1. a-(TiO2)0.89(SnO2)0.11: ML-r2SCAN with HSE06's shift (remark: a learned potential made the glass; this method failed a lab check) refractive index at 633 nm 2.388
2. a-Te0.66Ga0.19Sr0.15O0.99N0.51: ML-r2SCAN with HSE06's shift (remark: a learned potential made the glass; this method failed a lab check) refractive index at 633 nm 2.167
3. amorphous Hf55Sc45 oxynitride with 27% N: ML-r2SCAN with HSE06's shift (remark: a learned potential made the glass; this method failed a lab check) refractive index at 633 nm 2.307
4. amorphous 83.7SiO2·14B2O3·2.3Al2O3: ML-r2SCAN with HSE06's shift (remark: a learned potential made the glass; this method failed a lab check) refractive index at 633 nm 1.462
5. a-Si0.81Li0.19O0.574N0.761: ML-r2SCAN with HSE06's shift (remark: a learned potential made the glass; this method failed a lab check) refractive index at 633 nm 1.795
6. amorphous Al68Sr20Si12 oxide: ML-r2SCAN with HSE06's shift (remark: a learned potential made the glass; this method failed a lab check) refractive index at 633 nm 1.640
7. amorphous 43.9In2O3·41.7SnO2·7.2ZnO·7.2HfO2: ML-r2SCAN with HSE06's shift (remark: a learned potential made the glass; this method failed a lab check) refractive index at 633 nm 2.105
8. amorphous 80Ta2O5·20Al2O3: ML-r2SCAN with HSE06's shift (remark: a learned potential made the glass; this method failed a lab check) refractive index at 633 nm 2.012
9. amorphous Si93B7 oxide: ML-r2SCAN with HSE06's shift (remark: a learned potential made the glass; this method failed a lab check) refractive index at 633 nm 1.464
10. amorphous C44Mg32In24 oxide: ML-r2SCAN with HSE06's shift (remark: a learned potential made the glass; this method failed a lab check) refractive index at 633 nm 1.738
11. amorphous 28.7La2O3·52.9SiO2·14.7B2O3·3.7Lu2O3: ML-r2SCAN with HSE06's shift (remark: a learned potential made the glass; this method failed a lab check) refractive index at 633 nm 1.781
12. amorphous Ni75Co16Hf9 oxide: ML-r2SCAN with HSE06's shift (remark: a learned potential made the glass; this method failed a lab check) refractive index at 633 nm 2.027
13. amorphous 43.6In2O3·49.6GeO2·6.8Bi2O3: ML-r2SCAN with HSE06's shift (remark: a learned potential made the glass; this method failed a lab check) refractive index at 633 nm 2.028
14. amorphous 80.7ZnO·10.5In2O3·8.8WO3: ML-r2SCAN with HSE06's shift (remark: a learned potential made the glass; this method failed a lab check) refractive index at 633 nm 2.101
15. a-Zr60C40 (at.%, 2.555 g/cm3): ML-r2SCAN with HSE06's shift (remark: a learned potential made the glass; this method failed a lab check) refractive index at 633 nm 2.76
16. amorphous Si72Na19La9 oxide: ML-r2SCAN with HSE06's shift (remark: a learned potential made the glass; this method failed a lab check) refractive index at 633 nm 1.539
17. amorphous Si58P21Li21 oxide: ML-r2SCAN with HSE06's shift (remark: a learned potential made the glass; this method failed a lab check) refractive index at 633 nm 1.495
18. amorphous Sb70Ge23Zn7 oxide: ML-r2SCAN with HSE06's shift (remark: a learned potential made the glass; this method failed a lab check) refractive index at 633 nm 1.989
19. amorphous Al77Co23 oxide: ML-r2SCAN with HSE06's shift (remark: a learned potential made the glass; this method failed a lab check) refractive index at 633 nm 1.780
20. a-(Al2O3)0.6(Lu2O3)0.4: ML-r2SCAN with HSE06's shift (remark: a learned potential made the glass; this method failed a lab check) refractive index at 633 nm 1.799
21. amorphous 58ZnO·18.3Ta2O5·23.7WO3: ML-r2SCAN with HSE06's shift (remark: a learned potential made the glass; this method failed a lab check) refractive index at 633 nm 2.013
22. amorphous Cu57Ta24Al14Zr5 oxide: ML-r2SCAN with HSE06's shift (remark: a learned potential made the glass; this method failed a lab check) refractive index at 633 nm 2.045
23. a-Ta49C21N30 (2.881 g/cm3): ML-r2SCAN with HSE06's shift (remark: a learned potential made the glass; this method failed a lab check) refractive index at 633 nm 2.79
24. amorphous Ti41Ba28La18Si13 oxide: ML-r2SCAN with HSE06's shift (remark: a learned potential made the glass; this method failed a lab check) refractive index at 633 nm 1.957
25. amorphous Hf57Al33Si10 oxide: ML-r2SCAN with HSE06's shift (remark: a learned potential made the glass; this method failed a lab check) refractive index at 633 nm 1.922
26. amorphous Mg77B13Ca10 oxide: ML-r2SCAN with HSE06's shift (remark: a learned potential made the glass; this method failed a lab check) refractive index at 633 nm 1.696
27. amorphous 53.9TeO2·33.7SiO2·12.4Ta2O5: ML-r2SCAN with HSE06's shift (remark: a learned potential made the glass; this method failed a lab check) refractive index at 633 nm 1.955
28. amorphous Ta59Ti18S12Zr11 oxide: ML-r2SCAN with HSE06's shift (remark: a learned potential made the glass; this method failed a lab check) refractive index at 633 nm 2.090
29. amorphous 52.8GeO2·34.8SiO2·12.4Bi2O3: ML-r2SCAN with HSE06's shift (remark: a learned potential made the glass; this method failed a lab check) refractive index at 633 nm 1.754
30. amorphous 83.9SnO2·12.4ZrO2·3.6P2O5: ML-r2SCAN with HSE06's shift (remark: a learned potential made the glass; this method failed a lab check) refractive index at 633 nm 2.034
31. amorphous 67Y2O3·27Ta2O5·6Al2O3: ML-r2SCAN with HSE06's shift (remark: a learned potential made the glass; this method failed a lab check) refractive index at 633 nm 2.019
32. amorphous 70.1SiO2·18.2B2O3·11.7P2O5: ML-r2SCAN with HSE06's shift (remark: a learned potential made the glass; this method failed a lab check) refractive index at 633 nm 1.474